Surrogate-model predictions

According to estimated r2SCAN, Ru interstitial, q = +3 in Ge (diamond-cubic) has an activation energy for migration of 0.96 eV.

According to ML-predicted r2SCAN, Hf_Ga–V_Ga pair carrying total charge -2 in GaP [F-43m] (zinc-blende) has a long-range migration barrier of 2.11 eV.

According to surrogate HSE06, Sb_int^+3 in Al2O3 [C2/m] (θ-phase) has a hopping barrier for long-range diffusion of 1.44 eV.

According to ML-predicted HSE06, the +1 state of Br_int in BN (zinc-blende) has a migration barrier of 2.6 eV.

At the estimated HSE06 level, W_Zn + V_Zn complex in charge state -1 in ZnTe (zinc-blende) shows a long-range migration barrier of 1.69 eV.

According to surrogate r2SCAN, Mo(i)^+4 in bixbyite Sc2O3 has a diffusion barrier of 2.16 eV.

According to surrogate r2SCAN, palladium migration by the interstitial mechanism in Cu2O [Pn-3m] (cuprite, charge +1) has a migration barrier of 0.61 eV.

According to estimated r2SCAN, Zr_i carrying total charge +2 in YF3 (orthorhombic) has a diffusion barrier of 1.7 eV.

According to ML-estimated r2SCAN, interstitially diffusing Pd in the 0 charge state in La2O3 (hexagonal) has an energy barrier for diffusion (excluding formation) of 0.68 eV.

At the estimated HSE06 level, Ta migration by the interstitial mechanism in BeO [P63mc] (wurtzite, charge +5) shows a migration barrier of 3.41 eV.

According to estimated HSE06, interstitial manganese diffusion in ZnSe [F-43m] (zinc-blende, charge +2) has a hopping barrier for long-range diffusion of 0.62 eV.

According to ML-predicted r2SCAN, migration of interstitial tungsten in ZnS [F-43m] (zinc-blende, charge +2) has an activation energy for migration of 1.1 eV.

According to ML-estimated HSE06, the interstitial Mn atom [+2] in Si (diamond-cubic) has an energy barrier for diffusion (excluding formation) of 0.85 eV.

According to ML-r2SCAN, the Sr_Mg-V_Mg pair in charge state -2 in MgO [Fm-3m] (rock-salt) has a hopping barrier for long-range diffusion of 2.43 eV.

According to estimated r2SCAN, interstitial He atoms [0] in Ga2O3 (β-phase) has a migration barrier of 0.54 eV.

According to ML-r2SCAN, interstitially diffusing Br with charge +1 in α-quartz SiO2 has a kinetic barrier to long-range diffusion of 0.55 eV.

According to estimated r2SCAN, Sb_Ge bound to a nearest-neighbour Ge vacancy carrying total charge -3 in GeO2 [P42/mnm] (rutile) has an activation energy for migration of 3.1 eV.

At the ML-estimated r2SCAN level, the interstitial Cd atom with charge +2 in In2O3 [Ia-3] (bixbyite) shows a diffusion barrier of 0.79 eV.

At the surrogate HSE06 level, interstitial silicon diffusion in LiTaO3 [R3c] (rhombohedral, charge +2) shows a migration energy of 1.51 eV.

At the ML-HSE06 level, Ta atom at an interstitial site [+5] in Hf0.5Zr0.5O2 in hafnia's polar orthorhombic form, with Hf and Zr in alternate (001) planes shows an energy barrier for diffusion (excluding formation) of 2.45 eV.

According to ML-estimated r2SCAN, interstitial Ta atoms with charge +5 in SiC [P63mc] (4H) has an energy barrier for diffusion (excluding formation) of 2.34 eV.

At the surrogate r2SCAN level, the W interstitial with charge +6 in InGaAs2 (ordered zinc-blende) shows a migration barrier of 1.84 eV.

According to surrogate r2SCAN, migration of interstitial S in InGaZnO4 [P2/m] (ordered crystalline, charge -2) has a long-range migration barrier of 1.15 eV.

At the ML-predicted HSE06 level, Ru in interstitial configuration carrying total charge 0 in ZrO2 [P42/nmc] (tetragonal) shows a kinetic barrier to long-range diffusion of 1.84 eV.